# Machine-learning estimates for real and hypothetical materials

When ruthenium in titanium at 550 K is calculated with ML-r2SCAN, the segregation free energy at grain boundaries (ΔF_seg) is -0.54 eV.
When barium in molybdenum at 600 K is calculated with ML-r2SCAN, the segregation free energy at grain boundaries (ΔF_seg) is -2.54 eV.